{"formula": "crystalline W3Au on amorphous ZrO2", "xc": "ML-r²SCAN", "remark": "a learned potential made the glass; this method failed a lab check", "effective workfunction Φ_eff [eV]": 4.13}
{"formula": "interface between Ta₃Re and a-HfSiO₄", "xc": "ML-r²SCAN", "remark": "a learned potential made the glass; this method failed a lab check", "effective workfunction Φ_eff [eV]": 4.14}